Estimates, from a fitted model

Columns: ML-estimated band gap [eV]; ML-estimated volume per atom [Å³]; ML-estimated Young's modulus [GPa]
Sb₀.₈₅P₀.₁₅F₅ | 6.34 14.82 24
WO₂.₈F₀.₂ | 3.25 13.33 160
Ba₃Ga₈Sn₃Te₂₁ | 1.03 33.6 38
CeNOSbSe | 1.20 18.68 90
HCN₀.₉₅Ga₀.₀₅ | 3.11 11.58 13
Pmna B₅O₁₂Yb₃ | 4.54 9.78 240
I4₁/a KNd₃P₂Se₁₀ | 2.05 26.9 46
Ba3Bi1.06N0.776C0.194O0.05 | 0.67 34.6 38
C₃EuN₅ | 2.58 12.84 73
SnCdGe₀.₉₇Si₀.₀₃O₄ | 3.27 14.84 66
Mo₀.₅₂W₀.₄₈O₂ | 0.91 11.06 280
P42/mnm Si0.99C0.01O2 | 8.76 7.76 553
Ca₈Sb₄Si | 0.93 30.5 61
P6₃mc AsCd₃FSe₄ | 2.13 24.2 40
GeNa₂S₆Sb₂ | 2.09 24.7 29
Ga1.3Cu0.5S2.7 | 1.92 20.4 65